Machine-learning estimates for real and hypothetical materials:

PtFe4Zr (P-3m1, no. 164), Zr_Pt–Pt_Zr double antisite, charge: 0 / ML-r2SCAN meta-GGA / close anti-site pair energy 1.2 eV
ScSiTe3 (R-3, no. 148), Sc_Si–Si_Sc double antisite, charge: 0 / ML-r²SCAN+rVV10 / close anti-site pair energy 2.4 eV
Lu2BaO4 (Pnma, no. 62), Ba_Lu–Lu_Ba double antisite, charge: 0 / ML-r2SCAN meta-GGA / close anti-site pair energy 2.7 eV
Be2CaN2 (P-3m1, no. 164), Ca_Be–Be_Ca double antisite, charge: 0 / ML-r2SCAN meta-GGA / close anti-site pair energy 5.1 eV
Ca4SbNO (Cmcm, no. 63), Sb_O–O_Sb double antisite, charge: 0 / ML-r²SCAN+rVV10 / close anti-site pair energy 7.6 eV
Co2TiSn (Fm-3m), Co and Ti on each other's sites, charge: 0 / ML-r2SCAN meta-GGA / close anti-site pair energy 2.1 eV
Cr4Sc6I15O5 (P-1, no. 2), I_O–O_I double antisite, charge: 0 / ML-r²SCAN+rVV10 / close anti-site pair energy 3.3 eV
Cu2W (Pnma, no. 62), Cu_W–W_Cu double antisite, charge: 0 / ML-r2SCAN meta-GGA / close anti-site pair energy 1.5 eV
MoBi2CrO9 (P21, no. 4), Bi_Cr–Cr_Bi double antisite, charge: 0 / ML-r2SCAN meta-GGA / close anti-site pair energy 2.1 eV
Mg15O14 (P4/mmm), Mg and O on each other's sites, charge: 0 / ML-r2SCAN meta-GGA / close anti-site pair energy 8.2 eV
Na2Co5O10 (P1), Co and Na on each other's sites, charge: 0 / ML-r²SCAN+U / close anti-site pair energy 3.0 eV
PdCaBaO3 (C2/m, no. 12), Ca_Ba–Ba_Ca double antisite, charge: 0 / ML-r2SCAN meta-GGA / close anti-site pair energy 0.3 eV
BiSc7Se11S (Pnma, no. 62), Sc_Se–Se_Sc double antisite, charge: 0 / ML-r²SCAN+rVV10 / close anti-site pair energy 5.6 eV
ZnCdMg2S4 (I-42m, no. 121), Mg_Zn–Zn_Mg double antisite, charge: 0 / ML-r2SCAN meta-GGA / close anti-site pair energy 0.0 eV
BiOS (P4/nmm, no. 129), Bi_S–S_Bi double antisite, charge: 0 / ML-r2SCAN meta-GGA / close anti-site pair energy 3.3 eV
PdNiVY6 (Immm, no. 71), paired V-on-Pd and Pd-on-V antisites, charge: 0 / ML-r2SCAN meta-GGA / close anti-site pair energy 0.5 eV
Ti2CrSr3O9 (P-3m1, no. 164), Sr_Cr–Cr_Sr double antisite, charge: 0 / ML-r2SCAN meta-GGA / close anti-site pair energy 5.5 eV
Mo2Ba3O9 (R-3m, no. 166), Ba_Mo–Mo_Ba double antisite, charge: 0 / ML-r2SCAN meta-GGA / close anti-site pair energy 6.6 eV
Ga4WTi (P-3m1, no. 164), Ti_W–W_Ti double antisite, charge: 0 / ML-r2SCAN meta-GGA / close anti-site pair energy -0.1 eV
Li3Y2Si5 (P-62c, no. 190), Li_Si–Si_Li double antisite, charge: 0 / ML-r2SCAN meta-GGA / close anti-site pair energy 1.1 eV
Pt8Al (I4/mmm, no. 139), Pt_Al–Al_Pt double antisite, charge: 0 / ML-r2SCAN meta-GGA / close anti-site pair energy 1.0 eV
Al5Ti (P4/nmm, no. 129), Al_Ti–Ti_Al double antisite, charge: 0 / ML-r2SCAN meta-GGA / close anti-site pair energy 1.4 eV
barium orthostannate (P42/ncm, no. 138), Sn_Ba–Ba_Sn double antisite, charge: 0 / ML-r2SCAN meta-GGA / close anti-site pair energy 5.1 eV
RhAsSe (P213), As and Se on each other's sites, charge: 0 / ML-r2SCAN meta-GGA / close anti-site pair energy 0.4 eV